Learned estimates of DFT results:

CoFS in P4/nmm, no. 129
functional: ML-r²SCAN
electronic part of the relative permittivity at the r²SCAN level: 9.8

CdGeSe$_{4}$Zn in I$\bar{4}$, no. 82
functional: ML-r²SCAN and r²SCAN+rVV10
electronic contribution to the dielectric constant: 6.90

Ga$_{2}$HfO$_{5}$ in Cmcm, no. 63
functional: ML-PBE0
electronic contribution to the dielectric constant: 3.61

Cd3TeH36C20O9 in P212121
functional: ML-HSE
electronic contribution to the dielectric constant: 2.62